Estimated by a model fitted to DFT

Compound & Symmetry & Case & Method & Remark & Result \\
\hline
rutile SnO2 & P42/mnm & substitutional Mo on the Sn site in the first coordination shell of the Ta-on-Sn substitution & surrogate HSE06 & - & energy lowering upon pairing, Mo_Sn(+1) + Ta_Sn(+1) → Mo_Sn–Ta_Sn(+2) -0.23 eV \\
fluorite CeO2 & - & first-neighbour pair formed by Zr occupying one Ce site and substitutional Ge on the Ce site & ML-HSE06 & - & binding energy associated with Ge_Ce(0) + Zr_Ce(0) → Ge_Ce–Zr_Ce(0) 0.28 eV \\
wurtzite AlN & P63mc & Ca-on-Al substitution as a nearest neighbour of substitutional In on the Al site & surrogate HSE06 & shallow levels aren't counted & location of ε(+1/0) above the valence band edge 0.49 eV \\
wurtzite GaN & - & substitutional As on the N site adjacent to W occupying one Ga site & ML-HSE06 & - & equilibrium binding energy at the conduction band's bottom 0.62 eV \\
HfZrO4 & Pc & Na on Zr's site next to P on Hf's site, an ordered alloy & estimated HSE06 & - & Fermi-level-dependent binding energy at the conduction band's bottom -0.73 eV \\
h-BN & - & nearest-neighbor pair of an extra, interstitial H atom and a F_i interstitial & estimated HSE06 & - & binding energy for E_F pinned at the conduction band's bottom -0.57 eV \\
germanium & - & Pd_Ge–V_Ge pair [0] & ML-predicted r2SCAN & - & kinetic barrier to long-range diffusion 0.9 eV \\
anatase TiO2 & - & substitutional Lu on the Ti site as a nearest neighbour of substitutional Si on the O site & ML-HSE06 & shallow levels aren't counted & (+3/+1) level measured from the valence band maximum 3.02 eV \\
diamond cubic Si & - & defect pair of a substitutional Pd dopant and a vanadium interstitial & ML-estimated HSE06 & - & pairing energy (positive means attraction) for Pd_{Si}′ + vanadium_{i}^{×} -> (Pd_{Si}-vanadium_{i})′ 1.51 eV \\
wurtzite BeO & P63mc & P occupying one Be site immediately neighbouring an extra Cl atom between lattice sites & ML-estimated HSE06 & shallow levels aren't counted & transition level above valence band (0/-2) 7.2 eV \\
m-ZrO2 & - & Ga_Zr-Li_Zr complex & ML-estimated HSE06 & - & binding energy (positive if they attract) (Ga_Zr(0) + Li_Zr(0) → Ga_Zr–Li_Zr(0)) 1.24 eV \\
α-quartz SiO2 & P3221 & first-neighbour pair formed by one Li atom in an interstitial position and one Li atom in place of a host Si atom & ML-predicted HSE06 & shallow levels aren't counted & distance of the -1/-2 level below the conduction band 3.95 eV \\
4H-SiC & - & P_Si substitution next to strontium substituting for carbon & estimated HSE06 & - & pair binding energy (P_Si(+1) + Sr_C(-2) → P_Si–Sr_C(-1)) 2.05 eV \\
α-Al2O3 & - & nearest-neighbor pair of an extra, interstitial nickel atom and iodine at an oxygen site & estimated HSE06 & - & binding energy at E_F = the conduction band's bottom 0.84 eV \\
zinc-blende InP & - & Cl on P's site next to Hf on In's site & ML-HSE06 & - & binding energy at E_F = the conduction band's bottom 0.27 eV \\
o-HfO2 & Pca21 & nearest-neighbour pair of the Na-on-Hf substitution and an extra N atom between lattice sites & ML-HSE06 & shallow levels aren't counted & thermodynamic charge transition level (+2/+1) from the valence band 1.36 eV \\
α-quartz GeO2 & - & W substituting for Ge adjacent to substitutional W on the Ge site & surrogate HSE06 & shallow levels aren't counted & position of the +2/+1 level above the VBM 2.97 eV \\
β-Si3N4 & - & Zn on Si's site next to interstitial Cr & surrogate HSE06 & - & binding energy of the -2 complex 0.5 eV \\
bixbyite Sc2O3 & - & N_O substitution next to Se at an O site & ML-HSE06 & - & fixed-charge binding energy for N_O(-1) + Se_O(0) → N_O–Se_O(-1) 0.09 eV \\
zinc-blende GaP & - & S-on-P substitution immediately neighbouring an extra Co atom between lattice sites & estimated HSE06 & - & complex binding energy for total charge +2 -0.43 eV \\
litharge-type SnO & - & nearest-neighbour configuration of N occupying one O site and Cl on the O sublattice & ML-predicted HSE06 & - & binding energy with pair and constituents neutral 0.96 eV \\
CuAu-I ordered InGaAs2 & P-4m2 & Ag_Ga-C_In complex, an ordered alloy & ML-estimated HSE06 & - & pair binding energy at total charge 0 0.8 eV \\
β-Ga2O3 & - & nearest-neighbour pair of the Cl_i defect and a single As atom replacing O & ML-HSE06 & - & stabilization energy of the pair in As_O(-1) + Cl_i(-1) → As_O–Cl_i(-2) 0.12 eV \\
zinc-blende ZnS & - & +2 state of Ag in interstitial configuration & estimated r2SCAN & - & migration enthalpy 0.41 eV \\
crystalline InGaZnO4, with Ga and Zn ordered in rows & - & nearest-neighbor pair of a K interstitial and Li at a Ga site & estimated HSE06 & shallow levels aren't counted & 0/-1 charge-state transition energy above the VBM 0.71 eV \\
cubic In2O3 & - & one Fe atom in place of a host In atom and Cl occupying one O site side by side & ML-estimated HSE06 & - & complex binding energy for total charge +1 0.24 eV \\
CdTe & F-43m & N interstitial carrying total charge +1, zinc-blende & surrogate r2SCAN & - & rate-limiting migration barrier 0.82 eV \\
C & Fd-3m & interstitially diffusing B [-2], diamond-cubic & ML-estimated r2SCAN & - & migration barrier 2.7 eV \\
bixbyite Y2O3 & - & vacancy-assisted W on Y sites (with V_Y), q = -2 & ML-predicted r2SCAN & - & rate-limiting migration barrier 3.29 eV \\
ZnO & - & vacancy-mediated Nb_Zn (V_Zn partner) in charge state +1, wurtzite & ML-r2SCAN & - & migration barrier 1.72 eV \\
zinc-blende GaAs & - & F in place of one As atom next to Y substituting for Ga & ML-predicted HSE06 & shallow levels aren't counted & ε(+2/+1) referenced to the valence band edge 0.62 eV \\
2H-WSe2 & P63/mmc & C on Se's site next to I on Se's site & ML-estimated HSE06 & - & pair binding energy (C_Se(-1) + I_Se(+1) → C_Se–I_Se(0)) 0.53 eV \\